Surrogate-model predictions

We ran ML-predicted r2SCAN+rVV10 on the hexagonal Zr (101̄0)/orthorhombic Ru₂Si (010) interface and found that its work of separation is 4.57 J/m².
When the orthorhombic Pd₂B (110)/fcc Ag (100) interface is calculated with ML-predicted r2SCAN+rVV10, the work of separation is 2.29 J/m².
We ran ML-predicted r2SCAN+rVV10 on the cubic LuPd (110)/monoclinic BaBiO₃ (101̄) interface (remark: this method failed a lab check: work of separation) and found that its work of separation is 3.69 J/m².
We ran ML-predicted r2SCAN+rVV10 on Re(0001) on HfSi2(101) (C49 structure) (remark: this method has passed no lab check, and failed one on pairs that react) and found that its work of separation is 3.72 J/m².
We ran ML-predicted r2SCAN+rVV10 on the cubic BP (110)/cubic SiC₂N₄ (100) interface and found that its work of separation is 1.02 J/m².
We ran ML-predicted r2SCAN+rVV10 on the C15 NdPt₂ (111)/CsCl-type NdZn (100) interface and found that its work of separation is 3 J/m².
We ran ML-predicted r2SCAN+rVV10 on the orthorhombic perovskite NaMgF₃ (101)/cubic SrN₂O₆ (100) interface and found that its work of separation is 0.68 J/m².
When the tetragonal K₂HgO₂ (001)/tetragonal CaHI (001) interface is calculated with ML-predicted r2SCAN+rVV10, the work of separation is 0.18 J/m².
When the orthorhombic Cu₃Sn (001)/orthorhombic PtSi (011) interface is calculated with ML-predicted r2SCAN+rVV10, the work of separation is 1.89 J/m².
When the Zn (0001)/MgB-terminated aluminium diboride-type MgB₂ (101̄4) interface is calculated with ML-predicted r2SCAN+rVV10 (remark: this method has passed no lab check, and failed one on pairs that react), the work of separation is 1.71 J/m².
When the monoclinic Nb₂Se (100)/trigonal Ti₃O (101̄0) interface is calculated with ML-predicted r2SCAN+rVV10, the work of separation is 2.5 J/m².
When the orthorhombic ZrGe₂ (010)/B2 TbMg (100) interface is calculated with ML-predicted r2SCAN+rVV10, the work of separation is 3.3 J/m².
We ran ML-predicted r2SCAN+rVV10 on the β-Ta₂N (101̄0)/trigonal Ta₂C (101̄0) interface and found that its work of separation is 5.01 J/m².
We ran ML-predicted r2SCAN+rVV10 on the bcc Ta (110)/tetragonal Y₂Ge₂O₇ (001) interface (remark: this method failed a lab check: work of separation) and found that its work of separation is 2.36 J/m².
When the tetragonal MnAl (001)/rhombohedral KHoS₂ (101̄4) interface is calculated with ML-predicted r2SCAN+rVV10 (remark: this method failed a lab check: work of separation), the work of separation is 1.49 J/m².
We ran ML-predicted r2SCAN+rVV10 on the cubic ZrC (100)/tetragonal LaOBr (001) interface (remark: this method failed a lab check: work of separation) and found that its work of separation is 0.35 J/m².
We ran ML-predicted r2SCAN+rVV10 on TiN(001) on Al-ended Ta2AlC(0001) (211 MAX structure) (remark: this method has passed no lab check, and failed one on pairs that react) and found that its work of separation is 1.6 J/m².
When the tetragonal Cr₅B₃ (112)/monoclinic As₂Te₃ (001) interface is calculated with ML-predicted r2SCAN+rVV10 (remark: this method failed a lab check: work of separation), the work of separation is 3.11 J/m².
When the rhombohedral KPrO₂ (101̄4)/monoclinic ZrS₃ (001) interface is calculated with ML-predicted r2SCAN+rVV10, the work of separation is 0.6 J/m².
When P63/mmc MnAs(10-10) on Pnma Sb2S3(100) is calculated with ML-predicted r2SCAN+rVV10 (remark: this method failed a lab check: work of separation), the work of separation is 0.61 J/m².
We ran ML-predicted r2SCAN+rVV10 on the orthorhombic Ir₂Si (100)/hexagonal ZnS (101̄0) interface (remark: this method failed a lab check: work of separation) and found that its work of separation is 1.75 J/m².
When R-3m Ba3V2O8(0001) on R-3m Ba3P2O8(0001) is calculated with ML-predicted r2SCAN+rVV10, the work of separation is 1.28 J/m².
We ran ML-predicted r2SCAN+rVV10 on the cubic ThN (100)/hexagonal Ta₄AlC₃ (0001) interface and found that its work of separation is 2.34 J/m².
We ran ML-predicted r2SCAN+rVV10 on the tetragonal CuGaS₂ (110)/antiperovskite Sr₃BiN (110) interface and found that its work of separation is 1.27 J/m².
We ran ML-predicted r2SCAN+rVV10 on the B2 TbMg (110)/hexagonal CuScO₂ (112̄0) interface (remark: this method failed a lab check: work of separation) and found that its work of separation is 1.96 J/m².
When the Na (110)/scheelite-type LiYF₄ (112) interface is calculated with ML-predicted r2SCAN+rVV10 (remark: this method failed a lab check: a work of adhesion's change between two substrates), the work of separation is 0.4 J/m².
We ran ML-predicted r2SCAN+rVV10 on the CsCl-type NdZn (100)/orthorhombic PtSi (011) interface and found that its work of separation is 3.02 J/m².
We ran ML-predicted r2SCAN+rVV10 on Fm-3m ErSb(100) on Pnma MoO3(100) (remark: this method failed a lab check: work of separation) and found that its work of separation is 1.1 J/m².
We ran ML-predicted r2SCAN+rVV10 on the hexagonal Sm (0001)/cubic Cs₂GeF₆ (111) interface (remark: this method failed a lab check: work of separation) and found that its work of separation is 0.35 J/m².
When the Ce (001)/scheelite-type CaMoO₄ (001) interface is calculated with ML-predicted r2SCAN+rVV10 (remark: this method failed a lab check: a work of adhesion's change between two substrates), the work of separation is 2.15 J/m².
We ran ML-predicted r2SCAN+rVV10 on the cubic SrZrO₃ (100)/β-YSF (101̄0) interface and found that its work of separation is 0.73 J/m².
When the fluorite-type PtIn₂ (111)/hcp Os (0001) interface is calculated with ML-predicted r2SCAN+rVV10, the work of separation is 3.09 J/m².